tetragonal Br₈Cd₃Cs₈Ge₃I₂₀ (space group I4/mmm) | ML-r²SCAN+rVV10 | hole effective mass: 1.0 m₀
triclinic O₁₃Sr₅Zr₅ (space group P1̄) | ML-r²SCAN+U | hole effective mass: 0.8 m₀
trigonal FIrSe₂ (space group P3m1) | ML-r²SCAN+rVV10 | hole effective mass: 1.3 m₀
HfTaSbO7 (space group P1) | ML-r²SCAN+rVV10 | hole effective mass: 4 m₀
Li2FeVO4 (space group I-4m2) | ML-r²SCAN+U+rVV10 | average hole effective mass: 3.1 m₀
orthorhombic AgNpTe₃Tl (space group Cmcm) | ML-r²SCAN+rVV10 | hole effective mass: 1.0 m₀
Gd2CoSnO6 (space group P21/c) | ML-r²SCAN+U | hole effective mass: 4 m₀
triclinic C₁₀H₁₂FeN₆O₂CrS₄ (space group P1̄) | ML-r²SCAN+rVV10 | hole effective mass: 10 m₀